# Surrogate-model predictions

## Pa5Mg in #12
ML-r²SCAN results
shear modulus: 44 GPa

## Ca3MgHfSi3O12 in #206
ML-r²SCAN results
shear modulus: 80 GPa